Rough figures, taken from calculations and perturbed at random

Within approximate HSE06, interstitial nitrogen (Nᵢ) diffusion in zircon-type HfSiO₄ (I4₁/amd) (-3 charge state) is found to have a migration barrier Em in the [0 1 0] direction of 1.13 eV. Within approximate r²SCAN, Ni migration by the interstitial mechanism in GeO2 (P3121) (α-quartz, charge +2, unpaired electrons: 2) is found to have a migration barrier Em in the [0 0 1] direction of 0.05 eV. Diffusion of the Zn(Mg)-V(Mg) complex in rock-salt MgO (Fm3̄m) (-2 charge state) was studied in approximate r²SCAN (remark: 1 of the search's elastic bands or relaxations gave no result, which could hide a lower path), where its migration barrier for 3D percolation equals 2.12 eV. Within approximate r²SCAN, Ge migration by the interstitial mechanism in TiO2 (P42/mnm) (rutile, charge +4) (remark: The test that the top is a first-order saddle didn't settle) is found to have a migration barrier Em in the [0 0 1] direction of 0.61 eV. Si migration by the interstitial mechanism in WSe2 (P63/mmc) (bulk 2H, charge +2) was studied in approximate r²SCAN, where its migration barrier in the (0 0 1) plane equals 1.04 eV. Diffusion of the P(As)-V(As) complex in zinc-blende BAs (F4̄3m) (+1 charge state) was studied in approximate HSE06 (remark: r2SCAN's barrier changed by +0.53 eV from the smaller supercell to the larger, so it may not be converged in the cell's size; The final single points moved r2SCAN's barrier by -0.16 eV, so it depends on the k-points, or on which electronic state a run finds; In r2SCAN the search met a form with two or more host atoms on other elements' sites, 4.3 eV under the path's top; In r2SCAN a state with 2 unpaired electrons is lower at the lowest form or the saddle, and no path was calculated in it), where its migration barrier for 3D percolation equals 5.37 eV. Interstitial antimony (Sbᵢ) diffusion in wurtzite ZnO (P6₃mc) (+3 charge state) was studied in approximate HSE06 (remark: In r2SCAN a form with the displaced host atom further from the guest, or the host further rearranged, lies up to 0.3 eV below the lowest compact form), where its migration barrier in the (0 0 1) plane equals 1.23 eV. N migration by the vacancy mechanism in La2O3 (P-3m1) (hexagonal, on O's site, paired with a vacancy of O, charge +1) was studied in approximate r²SCAN, where its migration barrier in the (0 0 1) plane equals 1.2 eV. Within approximate r²SCAN, diffusion of the N(O)-V(O) complex in zircon-type ZrSiO₄ (I4₁/amd) (+1 charge state) (remark: In r2SCAN a form with the empty site further from the guest, or the host further rearranged, lies up to 0.5 eV below the lowest compact form; The r2SCAN search in 96 sites also met a path whose top is at only about 1.8 eV) is found to have a migration barrier Em in the [1 0 0] direction of 1.88 eV. Ru migration by the vacancy mechanism in Ag (Fm-3m) (fcc, on Ag's site, paired with a vacancy of Ag) was studied in approximate r²SCAN, where its migration barrier for 3D percolation equals 0.91 eV. Interstitial copper (Cuᵢ) diffusion in polar orthorhombic HfO₂ (Pca2₁) (+1 charge state) was studied in approximate HSE06, where its migration barrier Em in the [0 0 1] direction equals 1.49 eV. Within approximate HSE06, interstitial helium (Heᵢ) diffusion in cuprite Cu₂O (Pn3̄m) (neutral) is found to have a migration barrier for 3D percolation of 0.33 eV.